Machine-learning estimates for possibly hypothetical materials.

amorphous silicon magnesium lanthanum oxynitride (Si₀.₄₂Mg₀.₄₁La₀.₁₇O₀.₉₁₆N₀.₃₉₃) / ML-DFT-HSE06 (remark: a learned potential made the glass) / estimated band gap (tail states included): 4.07 eV
amorphous S16Se84 / ML-DFT-HSE06 (remark: a learned potential made the glass) / estimated E_g (without band tails): 2.33 eV
amorphous La₀.₃₇Al₀.₃₂Ti₀.₃₁O₁.₆₅ / ML-DFT-HSE06 (remark: a learned potential made the glass) / estimated band gap (tail states included): 4.80 eV
amorphous Si₀.₄₄Al₀.₃₁Ti₀.₁₇Sr₀.₀₈O₁.₇₆ / ML-DFT-r2SCAN (remark: a learned potential made the glass) / estimated band gap (tail states included): 3.27 eV
amorphous Se₀.₄₄Te₀.₃₁Si₀.₂₅ / ML-r²SCAN+D3 (remark: a learned potential made the glass) / estimated E_g (without band tails): 1.63 eV
amorphous aluminum silicon yttrium oxynitride (Al₀.₆₃Si₀.₃₃Y₀.₀₄O₀.₈₃₃N₀.₅₅₅) / ML-DFT-HSE06 (remark: a learned potential made the glass) / estimated band gap (tail states included): 4.16 eV
amorphous Si56Al44 oxide / ML-DFT-HSE06 (remark: a learned potential made the glass) / estimated band gap (tail states included): 5.78 eV
amorphous Sb55Ta45 oxynitride with 8% N / ML-DFT-HSE06 (remark: a learned potential made the glass) / estimated band gap (tail states included): 3.57 eV
amorphous Se₀.₆₇As₀.₂₁Si₀.₁₂ / ML-DFT-HSE06 (remark: a learned potential made the glass) / estimated E_g (without band tails): 2.47 eV
amorphous magnesium silicon tantalum oxynitride (Si/(Mg+Si+Ta) = 0.36, Ta/(Mg+Si+Ta) = 0.06, N/(N+O) = 0.35) / ML-DFT-HSE06 (remark: a learned potential made the glass) / estimated band gap (tail states included): 3.96 eV
amorphous La₀.₆₄Al₀.₁₉Si₀.₁₇O₁.₅₈ / ML-DFT-HSE06 (remark: a learned potential made the glass) / estimated band gap (tail states included): 5.25 eV
amorphous Al₀.₆₇Te₀.₂₇Ti₀.₀₆O₁.₆₇ / ML-DFT-HSE06 (remark: a learned potential made the glass) / estimated band gap (tail states included): 4.12 eV
amorphous Si₀.₄₂Sr₀.₃₇Y₀.₂₁O₁.₅₂ / ML-DFT-r2SCAN (remark: a learned potential made the glass) / estimated band gap (tail states included): 4.31 eV
amorphous Pb₀.₅₇Ta₀.₄₃O₁.₆₅ / ML-DFT-r2SCAN (remark: a learned potential made the glass) / estimated band gap (tail states included): 2.80 eV
amorphous As₀.₄₉Te₀.₄₁Se₀.₁ / ML-r²SCAN+D3 (remark: a learned potential made the glass) / estimated E_g (without band tails): 1.11 eV
amorphous silicon yttrium strontium oxynitride (Si₀.₅₅Y₀.₃₇Sr₀.₀₈O₀.₉₂₂N₀.₅₄₂) / ML-DFT-HSE06 (remark: a learned potential made the glass) / estimated band gap (tail states included): 4.29 eV
amorphous Se₀.₇₅Si₀.₁₄As₀.₁₁ / ML-r²SCAN+D3 (remark: a learned potential made the glass) / estimated E_g (without band tails): 1.85 eV
amorphous silicon aluminum oxynitride (Si₀.₈₂Al₀.₁₈O₀.₉₅₅N₀.₆₃₇) / ML-DFT-r2SCAN (remark: a learned potential made the glass) / estimated band gap (tail states included): 3.72 eV
amorphous Al56Sb27Sr17 oxide / ML-DFT-HSE06 (remark: a learned potential made the glass) / estimated band gap (tail states included): 4.43 eV
amorphous silicon aluminum oxynitride (Si₀.₉₄Al₀.₀₆O₁.₁₉₉N₀.₅₁₄) / ML-DFT-r2SCAN (remark: a learned potential made the glass) / estimated band gap (tail states included): 3.86 eV
amorphous Al₀.₆₂Sc₀.₂Si₀.₁₄Sr₀.₀₄O₁.₅₅ / ML-DFT-r2SCAN (remark: a learned potential made the glass) / estimated band gap (tail states included): 4.29 eV
amorphous Ge₀.₄₆Si₀.₄Sb₀.₁₄ / ML-DFT-HSE06 (remark: a learned potential made the glass) / estimated E_g (without band tails): 1.63 eV
amorphous lanthanum silicon aluminum oxynitride (La₀.₄₉Si₀.₄₂Al₀.₀₉O₁.₂₂₃N₀.₃₂₅) / ML-DFT-HSE06 (remark: a learned potential made the glass) / estimated band gap (tail states included): 4.38 eV
amorphous lanthanum silicon oxynitride (La₀.₆₉Si₀.₃₁O₀.₉₁₆N₀.₄₉₃) / ML-DFT-r2SCAN (remark: a learned potential made the glass) / estimated band gap (tail states included): 2.81 eV
amorphous Se₀.₄₃S₀.₂₅Ga₀.₁₄Ge₀.₁₁As₀.₀₇ / ML-r²SCAN+D3 (remark: a learned potential made the glass) / estimated E_g (without band tails): 1.74 eV
amorphous La56As44 oxide / ML-DFT-r2SCAN (remark: a learned potential made the glass) / estimated band gap (tail states included): 3.90 eV
amorphous Al₀.₅₆Si₀.₄₄O₁.₇₂ / ML-DFT-r2SCAN (remark: a learned potential made the glass) / estimated band gap (tail states included): 4.49 eV
amorphous Te₀.₈₂Si₀.₁₃Ga₀.₀₅ / ML-r²SCAN+D3 (remark: a learned potential made the glass) / estimated E_g (without band tails): 1.01 eV
amorphous Si93Ti7 oxynitride with 18% N / ML-DFT-HSE06 (remark: a learned potential made the glass) / estimated band gap (tail states included): 3.56 eV
amorphous Ge51Se49 / ML-DFT-HSE06 (remark: a learned potential made the glass) / estimated E_g (without band tails): 1.85 eV
amorphous strontium germanium oxynitride (Sr₀.₅₈Ge₀.₄₂O₁.₁₇₉N₀.₁₆₁) / ML-DFT-r2SCAN (remark: a learned potential made the glass) / estimated band gap (tail states included): 2.96 eV
amorphous Si56Mg44 oxynitride with 36% N / ML-DFT-HSE06 (remark: a learned potential made the glass) / estimated band gap (tail states included): 4.16 eV